C6H11NO3 (space group P21) | ML-r²SCAN+rVV10 | hole effective mass m_h*: 8 m_0
Sr3Ca5Mn7TiO24 (space group Cm) | ML-r²SCAN+U | hole effective mass m_h*: 1.8 m_0
Be16KO28Sb5 (space group Cmm2) | ML-r²SCAN+U | hole effective mass m_h*: 5 m_0
LaReO4(CO3) (space group P-3) | ML-r²SCAN+rVV10 | hole effective mass m_h*: 9 m_0
Co4InO8 (space group C2/m) | ML-r²SCAN, averaged at 300 K, over all directions | average hole effective mass: 3 m_0
H9C10N3ClF2 (space group P-1) | ML-r²SCAN+rVV10 | hole effective mass m_h*: 8 m_0
CaGe5P6SSe17 (space group Pc), carriers: holes | ML-HSE06 with spin-orbit coupling where it matters, averaged at 300 K, over all directions | average effective mass of holes with the HSE06 hybrid functional: 1.6 m_0
Ba(BF4)2 (space group F-43m) | ML-r²SCAN | hole effective mass m_h*: 18 m_0
CdNb2O6 (space group C2/m) | ML-r²SCAN+U | hole effective mass m_h*: 1.9 m_0
BHg2LiTe4 (space group Pna21) | an ML model of a calculation of effective masses (r²SCAN on HSE06's structure, without spin-orbit coupling) | average hole effective mass: 0.6 m_0
K3O8PbTl3 (space group R-3m) | ML-r²SCAN+rVV10 | hole effective mass m_h*: 2.7 m_0
Cu4F10O5Sn6 (space group R32) | ML-r²SCAN+rVV10 | hole effective mass m_h*: 8 m_0
Ba2IO6Rb (space group R-3) | ML-r²SCAN | hole effective mass m_h*: 4 m_0
MnNb2O6 (space group R3) | ML-r²SCAN | hole effective mass m_h*: 12 m_0
AuSbP2F12 (space group P21/c) | ML-r²SCAN+rVV10 | hole effective mass m_h*: 18 m_0
Cl7SbZn (space group P-1) | ML-r²SCAN+rVV10 | hole effective mass m_h*: 6 m_0